Output of a DFT surrogate for possibly hypothetical materials (not calculations).

cubic Hf3TiO8 in P-43m, neutral O vacancy (V_{O}), O-rich growth conditions | ML-r²SCAN+U | formation energy 5.88 eV
orthorhombic CuOsO4 in Cmmm, (112) surface | ML-r2SCAN | work function 6.23 eV
orthorhombic VFeNi2 in Cmcm, (010) surface | ML-r2SCAN | work function 4.69 eV
CsTlGa2Te3 in I212121 | ML-r2SCAN | electronic permittivity by r2SCAN 8.3
cubic TiRu8Ge7 in Pm-3m | ML-revTPSS | formation energy -0.37 eV per atom
cubic Cs3AsTe3 in P2_13 | ML-r²SCAN and r²SCAN+rVV10 | electronic permittivity 4.56
Na2Be3ZnS5 in R-3m, S on Na's site, in the growth that favours it most | ML-r²SCAN+rVV10 with HSE06 band edges (remark: further charges may be stable) | formation energy with Fermi level in mid gap 1.24 eV
Fm-3m NdSe(100) on I-42d AgGaTe2(110) | ML-r²SCAN+rVV10 with HSE06 band edges (remark: this method failed a lab check; 4f levels left out) | electron barrier 0.44 eV
triclinic C28H30N4O4 in P-1 | ML-r²SCAN+rVV10 | electron effective mass 6.4 electron masses
a-B15Ni5Zr80 | ML-r2SCAN (remark: a learned potential made the glass) | density 6.44 g/cm³
orthorhombic Sc2SnO5 in Cmc2_1 | ML-r2SCAN | hole mass 2.75 m_e
melt-quenched amorphous As32Si26Te42 | ML-r²SCAN+rVV10 (remark: a learned potential made the glass) | formation energy 0.05 eV/atom
tetragonal Al2WN4 in I-42d, (101) surface | ML-r2SCAN | ionization energy 5.83 eV
Mg2Au on top of BeTe(001) | ML-r2SCAN | interface energy 0.17 J/m²
triclinic Cu3ZnFe8O16 in P1 | ML-HSE06, on the structure from r²SCAN+U | electronic permittivity 5.32
melt-quenched amorphous Si0.77Li0.23OxNy (N/(N+O) = 0.39) | ML-r²SCAN+rVV10 (remark: a learned potential made the glass) | density 2.58 g/cm³
IrSn on top of α-Ga2O3(0001) | ML-r²SCAN with HSE06 band edges (remark: this method failed a lab check) | electron barrier 1.45 eV
Re(0001)/PdSi(111) stack | ML-r²SCAN+rVV10 (remark: this method failed a lab check) | work of separation 3.83 J/m²
Al2O3(100) (C2/m) contacted by CoSi2(111) (Fm-3m) | ML-r²SCAN+rVV10 with HSE06 band edges (remark: this method failed a lab check) | electron barrier 3.23 eV
hexagonal InTe in P6_3/mmc, (20-23) surface | ML-r²SCAN+rVV10 | ionization energy 5.12 eV
Ti20Mn5Ni9Au6 in P4/mmm | ML-r2SCAN | estimated band gap 0.00 eV
orthorhombic K3PTeS3 in Pnma, (010) surface | ML-r2SCAN | surface energy 0.20 J/m²
tetragonal CoIr4GaSi2 in P4/mmm, (112) surface | ML-r2SCAN | work function 5.04 eV
orthorhombic Fr2PuO3 in Cmc2_1, Fr self-interstitial (Fr_{i}) | ML-r²SCAN with HSE06 band edges (remark: further charges may be stable) | transition level above valence band (+1/0) 2.64 eV